# Machine-learning estimates for known or invented materials (not first-principles results)

We ran ML-optB86b-vdW on IrCsAs (P4/nmm) and found that its estimated E_gap is 0.00 eV.

When an Au dopant on a Cd site in Cd₄TeSe₃ (R3m) is calculated with ML-DD-RSH-CAM (remark: further charges may be stable), the ε(0/−) − Ev is 0.55 eV.

When W(110)/rutile-type SnO₂(110) is calculated with ML-r²SCAN+rVV10 with HSE06 band edges, the n-type SBH is -0.35 eV.

We ran an ML model of a dielectric-dependent hybrid + spin-orbit coupling on the β-Al₀.₂₅In₀.₂₅Ga₁.₅O₃/β-Al₁.₅In₀.₅O₃ heterojunction on β-Al₀.₂₅Ga₁.₇₅O₃(010) (remark: this method failed a lab check) and found that its conduction band step from the first layer to the second layer is 0.81 eV.